Estimates, from a fitted model

Columns: ML-estimated band gap [eV]; ML-estimated melting temperature [K]; ML-estimated characteristic Debye temperature [kelvins]; ML-estimated dielectric constant; ML-estimated coefficient of thermal expansion [10⁻⁶/K]
As<sub>2</sub>S<sub>12</sub>Sc<sub>3</sub>Tb<sub>3</sub> = 1.7 1400 300 18.8 12.3
Ag<sub>2</sub>SSe<sub>3</sub>SiSr = 1.7 1200 190 12.4 15.0
As<sub>4</sub>Cd<sub>2</sub>GeSi = 1.1 1000 260 14.5 6.2
Cu2Fe0.2Si0.8S3 = 1.8 1200 340 11.1 8.5
BaAl<sub>2</sub>S<sub>4</sub> (barium thioaluminate) (I4/mcm) = 5.0 1600 290 8.7 12.3
C<sub>2</sub>O<sub>7</sub>Y<sub>2</sub> = 6.5 1500 510 9.7 11.7
Cs<sub>4</sub>HgSe<sub>3.2</sub>S<sub>0.8</sub>HO<sub>0.5</sub> = 1.8 720 120 8.9 28.8
KB15 = 0.58 2200 1100 10.8 8.4
cerium gadolinium tin sulfide (Ce<sub>2</sub>Gd<sub>4</sub>Sn<sub>5</sub>S<sub>19</sub>) = 1.5 1400 280 19.6 12.3
As<sub>0.85</sub>P<sub>0.15</sub>I<sub>3</sub> = 2.2 380 110 9.6 32.5
B<sub>0.6</sub>Er<sub>1.4</sub>Be<sub>2</sub>GeO<sub>7</sub> = 5.9 1800 570 10.4 6.6
LaS<sub>4</sub>V = 1.6 1400 260 14.2 11.3
Lu0.66Tb0.34PO4 (I41/amd) = 8.3 1900 480 8.3 6.1
Mo<sub>0.99</sub>Ti<sub>0.01</sub>STe = 1.2 1500 260 15.9 9.4
gallium iron oxide (Ga<sub>1.92</sub>Fe<sub>0.08</sub>O<sub>3</sub>) = 4.3 1900 560 12.1 6.7
Eu3MoCl3O6 = 2.5 1500 300 13.0 12.6
magnesium bismuth oxide (MgBi<sub>2</sub>O<sub>4</sub>) (P4/ncc) = 2.8 1300 270 21.4 10.8
Ba<sub>2</sub>GaO<sub>7</sub>YZn<sub>2</sub> = 4.0 1800 380 14.2 10.2
PrRbSe<sub>8</sub>Si<sub>3</sub> = 2.4 1100 180 11.0 16.0
Nd(FeO2)3 = 1.9 1800 470 19.6 9.3
Br<sub>7</sub>H<sub>15</sub>N<sub>6</sub>Nb<sub>2</sub> (Cmcm) = 2.6 520 210 6.4 30.7
K<sub>2</sub>Ag<sub>0.95</sub>Cu<sub>0.05</sub>As<sub>3</sub>Se<sub>6</sub> = 1.6 710 160 15.5 25.2
zinc indium oxide (Zn<sub>0.2</sub>In<sub>1.8</sub>O<sub>3</sub>) = 3.5 1900 420 11.7 8.5
lanthanum nickel lead oxide (La<sub>2</sub>NiPbO<sub>6</sub>) = 1.7 1800 340 21.1 11.0
B<sub>5</sub>K<sub>3</sub>O<sub>10</sub>Zn = 4.2 1000 380 5.4 20.5
Cs6Rb3AlIn3Sb7 = 0.9 880 130 11.9 27.0
ClGe<sub>3</sub>NaSe<sub>10</sub>Sn<sub>4</sub> = 1.6 820 180 23.5 15.7
ZnH8SeO8 = 5.3 490 330 5.7 24.5
CdSiP1.6As0.4 = 2.1 1300 340 12.1 5.6
Ge<sub>6</sub>LiP = 1.0 780 340 18.8 11.9
Li1.92Rb0.08TeWO6 = 4.0 1000 320 14.2 19.6
Ni0.75Co0.25As2O6 = 3.1 1300 530 9.6 8.7